Rough figures, taken from calculations and perturbed at random.

The association energy (energy cost of separating the pair) for Cd(Ga)^{0} + S(N)^{+} → (Cd(Ga)–S(N))^{+} that approximate HSE06 hybrid DFT assigns to the (Cd(Ga) + S(N)) complex in hexagonal GaN is 0.0 eV.
For diffusion of interstitial La in Si3N4 (#176, β-phase, +3 charge state), the migration energy along [0 0 1] at the approximate HSE06 hybrid DFT level of theory is about 0.50 eV.
Modelling Cl on O's site next to a vacancy of O in α-Al2O3 (R-3c) with approximate HSE06 hybrid DFT, one finds that the (3+/2+) charge transition level below the CBM is about 4.50 eV.
Question: For Tc in hcp Co at 400 K, what is the grain boundary segregation energy for the lowest-energy site in approximate r2SCAN meta-GGA? Answer: about -0.5 eV.
Question: For the (Y(Al) + Zn(Al)) complex in α-Al2O3, what is the association energy (energy cost of separating the pair) for Y(Al)^{0} + Zn(Al)^{0} → (Y(Al)–Zn(Al))^{0} in approximate PBE0? Answer: 0.5 eV.
In the case of Zn0.625Cd0.375Se0.4375Te0.5625/ZnTe on GaSb(001), the conduction band offset (second layer relative to the first layer) from approximate HSE06+SOC is about 0.72 eV.
For Pb in place of Ge or Si at the interface of Ge on Si0.25Ge0.75(001) (1.59×10¹⁴ per cm²) (remark: the alloy is an ordered stand-in), the approximate r2SCAN meta-GGA shift in band alignment of germanium with respect to Si0.25Ge0.75 is about 0.01 eV.
For the rigid work of separation for a-ZrO2 with an IrSn metal gate (remark: a learned potential made the glass), the approximate r2SCAN meta-GGA value is about 0.27 J m⁻².
In the case of the (C(Si) + F(O)) complex in alpha-quartz SiO2 (#154), the (+/0) charge transition level above the VBM from approximate PBE0 is about 5.4 eV.
For the association energy (energy cost of separating the pair) for EF at the CBM of the (Cd(Ga) + Ge(Ga)) complex in alpha-GaN, approximate HSE06 hybrid DFT yields 0.46 eV.
Question: For the Si0.5Ge0.5/Si(110) heterojunction with S on an interfacial Ge or Si site (at a coverage of 1.19 × 10¹⁴ atoms cm⁻²) (remark: the alloy is an ordered stand-in), what is the energy of segregation from the silicon interior to the interface in approximate r2SCAN meta-GGA? Answer: 0.0 eV.
Q: What is the approximate r2SCAN meta-GGA lowest obtained energy ΔE_min at 4.71 Å defect spacing and charge +2, measured from the closest-pair configuration for the (Si(Al) + Te(As)) complex in zinc-blende AlAs? A: -0.45 eV.
